These calculated values have been blurred a little, so none is exact.

In this work, the relative energy of the most stable configuration found at 3.89 Å separation (q = 0, closest pair set to zero) for the B_{Si}–P_{Si} pair in beta-Si3N4 at the approximate DFT (r2SCAN) level is 0.29 eV.
For the Ca_{Ga}–N_{O} pair in monoclinic Ga2O3, the relative energy of the most stable configuration found at 3.64 Å separation (q = -2, closest pair set to zero) at the approximate DFT (r2SCAN) level of theory is -0.7 eV.
Our approximate DFT (r2SCAN) estimate of the relative energy of the most stable configuration found at 3.57 Å separation (q = +1, closest pair set to zero) for La on Hf's site next to a vacancy of O in monoclinic HfO2 (P21/c) is about 0.68 eV.
For the relative energy of the most stable configuration found at 3.22 Å separation (q = 0, closest pair set to zero) of the Ca_{Al}–F_{O} pair in sapphire (Al2O3), approximate DFT (r2SCAN) yields 0.72 eV.
Going by approximate DFT (r2SCAN), the relative energy of the most stable configuration found at 4.92 Å separation (q = -2, closest pair set to zero) for the C_{O}–Ti_{Hf} pair in monoclinic HfO2 should be about 0.82 eV.
Checked the approximate DFT (r2SCAN) relative energy of the most stable configuration found at 3.56 Å separation (q = +1, closest pair set to zero) for the F_{O}–La_{Al} pair in α-Al2O3 and got 0.60 eV.
The approximate DFT (r2SCAN) prediction for the relative energy of the most stable configuration found at 4.81 Å separation (q = -1, closest pair set to zero) of the F_{O}–Sr_{Zr} pair in monoclinic ZrO2 is about 0.4 eV.
The table lists the approximate DFT (r2SCAN) relative energy of the most stable configuration found at 4.5 Å separation (q = -4, closest pair set to zero) for the Mg_{Ga}–v_{Ga} pair in wurtzite GaN (remark: Mg_Ga–v_Ga(-4) may not be converged; Mg_Ga–v_Ga can rearrange into a lower defect) as -0.6 eV.
Approximate DFT (r2SCAN) puts the relative energy of the most stable configuration found at 4.71 Å separation (q = -2, closest pair set to zero) for O on As's site next to a vacancy of Al in zinc-blende AlAs (F-43m) at about 1.67 eV.
Density functional theory with approximate DFT (r2SCAN) puts the relative energy of the most stable configuration found at 3.08 Å separation (q = -1, closest pair set to zero) for the C_{N}–Y_{Al} pair in wurtzite AlN (P63mc) at about -0.74 eV.
Modelling the Al_{Si}–Si_{C} pair in 4H-SiC with approximate DFT (r2SCAN), one finds that the relative energy of the most stable configuration found at 3.15 Å separation (q = -1, closest pair set to zero) is about -0.6 eV.
The relative energy of the most stable configuration found at 4.24 Å separation (q = -2, closest pair set to zero) obtained with approximate DFT (r2SCAN) for the N_{O}–Na_{Sn} pair in α-SnO is about -0.38 eV.
According to approximate DFT (r2SCAN), the relative energy of the most stable configuration found at 5.45 Å separation (q = -1, closest pair set to zero) for the Sr_{La}–Y_{La} pair in hexagonal La2O3 equals about 0.33 eV.
